Estimates from a network trained on simulations for materials that may not exist:

AlxGa1−xN (x = 0.25)/InxGa1−xN (x = 0.125) heterojunction, strained to GaN (0001) by ML-HSE06 + spin-orbit coupling (remark: this method failed a lab check) → hole barrier from the first layer into the second -0.35 eV